## melt-quenched amorphous Mg-Y-Si-O (cation ratio Mg:Y:Si = 78:14:8)
ML-r2SCAN results
remark: a learned potential made the glass
energy of formation per atom: -2.95 eV atom⁻¹

## Sr3CaGa (space group P42/mnm), Sr and Ca on each other's sites, charge: 0
ML-r2SCAN results
defect formation energy E$_{form}$ of a closely spaced antisite pair: 0.01 eV